Surrogate-model predictions for known or invented materials (not first-principles results)

Within ML-DD-r2SCANH with spin-orbit coupling, Si3AsN3F8 [C2/c] is found to have an excess of the least direct gap over the band gap by DD-r2SCANH of 0.012 eV.
Within ML-r2SCAN+rVV10, NdGa3(BO3)4 [R3] is found to have a Poisson ratio of 0.340.
Within ML-r2SCAN + SOC, the barium lanthanum iridium oxide Ba3LaIrO6 [R-3c] is found to have a conduction spin splitting of 0.0 meV.
Within ML-r²SCAN, the holmium magnesium scandium selenide Ho2MgSc8Se3 [P-1] is found to have a wavelength (dip in reflectance) of 464 nm.